Estimates from a network trained on simulations (not calculations).

We ran ML-r2SCAN on Ga2N2Sr (space group Cc) and found that its κL (avg., isotopically pure, 300 K, r2SCAN-BTE) is 9.0 W/(m·K).
We ran ML-r2SCAN on AlCa2NbO6 (space group Fm-3m) (temperature: 300) and found that its κL (avg., isotopically pure, 300 K, r2SCAN-BTE) is 6.2 W/(m·K).
When Ca4NiO6 (space group R-3c) (for T = 300 K) is calculated with ML-r2SCAN+U, the monoisotopic lattice thermal conductivity is 5.5 W/(m·K).
We ran ML-r2SCAN+rVV10 on ordered Ga3As2.5P2.5 (space group P-1) (for T = 300 K) and found that its monoisotopic lattice thermal conductivity is 12.5 W/(m·K).
We ran ML-r2SCAN on CuS3TlU (space group Cmcm) and found that its κL (avg., isotopically pure, 300 K, r2SCAN-BTE) is 1.25 W/(m·K).
We ran ML-r2SCAN on Sc2S5 (space group Cc) (at 300 K) and found that its monoisotopic lattice thermal conductivity is 2.46 W/(m·K).
When Bi3In5Na2S13 (space group Cc) is calculated with ML-r2SCAN, the κL (avg., isotopically pure, 300 K, r2SCAN-BTE) is 0.57 W/(m·K).
We ran ML-r2SCAN on AsCaO3 (space group R3) (for T = 300 K) and found that its monoisotopic lattice thermal conductivity is 2.16 W/(m·K).
We ran ML-r2SCAN on Ge2Li4Mg3N6 (space group P-6) (for T = 300 K) and found that its monoisotopic lattice thermal conductivity is 9.2 W/(m·K).
We ran ML-r2SCAN on Pd3V2Se8 (space group Pbam) (at 300 K) and found that its monoisotopic lattice thermal conductivity is 5.9 W/(m·K).
When K2GeSi3P6 (space group C2) (temperature: 300) is calculated with ML-r2SCAN, the κL (avg., isotopically pure, 300 K, r2SCAN-BTE) is 1.60 W/(m·K).
When NiCuO(MoO4) (space group C2/c) (at 300 K) is calculated with ML-r2SCAN+U, the monoisotopic lattice thermal conductivity is 3.4 W/(m·K).
We ran ML-r2SCAN on La3GaO6 (space group Cmc21) and found that its κL (avg., isotopically pure, 300 K, r2SCAN-BTE) is 3.4 W/(m·K).
We ran ML-r2SCAN+U on MgMn3O7 (space group R-3) (at 300 K) and found that its monoisotopic lattice thermal conductivity is 35 W/(m·K).
When AlMgSbSe (space group Pmn2_1) (temperature: 300) is calculated with ML-r2SCAN+rVV10, the κL (avg., isotopically pure, 300 K, r2SCAN-BTE) is 15.7 W/(m·K).
When CoPSe (space group P2_13) (for T = 300 K) is calculated with ML-r2SCAN, the monoisotopic lattice thermal conductivity is 35 W/(m·K).
When Hf3HgO14SbSm3 (space group P3_121) (temperature: 300) is calculated with ML-r2SCAN, the κL (avg., isotopically pure, 300 K, r2SCAN-BTE) is 1.53 W/(m·K).
We ran ML-r2SCAN+rVV10 on Ge2P4S3Se12Tl2 (space group P-1) (for T = 300 K) and found that its monoisotopic lattice thermal conductivity is 0.36 W/(m·K).
When BaCl6RbY (space group P-31c) (for T = 300 K) is calculated with ML-r2SCAN+rVV10, the monoisotopic lattice thermal conductivity is 0.54 W/(m·K).
When S3Tb2 (space group Ia-3) (for T = 300 K) is calculated with ML-r2SCAN, the monoisotopic lattice thermal conductivity is 5.3 W/(m·K).
When As9Se16TeTl7 (space group R-3m) (for T = 300 K) is calculated with ML-r2SCAN+rVV10, the monoisotopic lattice thermal conductivity is 0.44 W/(m·K).
We ran ML-r2SCAN on orthorhombic AlO3Tm (for T = 300 K) and found that its monoisotopic lattice thermal conductivity is 11.1 W/(m·K).
We ran ML-r2SCAN on TiC2O6 (space group P63/mmc) and found that its κL (avg., isotopically pure, 300 K, r2SCAN-BTE) is 3.07 W/(m·K).
We ran ML-r2SCAN+rVV10 on Au4CsKP8Ru2 (space group I-4m2) (temperature: 300) and found that its κL (avg., isotopically pure, 300 K, r2SCAN-BTE) is 2.25 W/(m·K).
We ran ML-r2SCAN+U on Ba2GeO3 (space group P2_13) (for T = 300 K) and found that its monoisotopic lattice thermal conductivity is 1.06 W/(m·K).
We ran ML-r2SCAN on HfO8S2 (space group Pnma) and found that its κL (avg., isotopically pure, 300 K, r2SCAN-BTE) is 1.32 W/(m·K).
When La4O12Zr3 (space group P-1) (temperature: 300) is calculated with ML-r2SCAN, the κL (avg., isotopically pure, 300 K, r2SCAN-BTE) is 4.7 W/(m·K).
When BCr3MgS7 (space group P6_3) (for T = 300 K) is calculated with ML-r2SCAN, the monoisotopic lattice thermal conductivity is 8.1 W/(m·K).
We ran ML-r2SCAN on Ba3Np6PdRh2S12 (space group Cmcm) (temperature: 300) and found that its κL (avg., isotopically pure, 300 K, r2SCAN-BTE) is 1.27 W/(m·K).
When AuPSr2 (space group Fm-3m) (temperature: 300) is calculated with ML-r2SCAN, the κL (avg., isotopically pure, 300 K, r2SCAN-BTE) is 1.32 W/(m·K).
We ran ML-r2SCAN on AlOF (space group P21/c) and found that its κL (avg., isotopically pure, 300 K, r2SCAN-BTE) is 9.9 W/(m·K).
When NiMnSc2O6 (space group P21/c) (temperature: 300) is calculated with ML-r2SCAN, the κL (avg., isotopically pure, 300 K, r2SCAN-BTE) is 4.9 W/(m·K).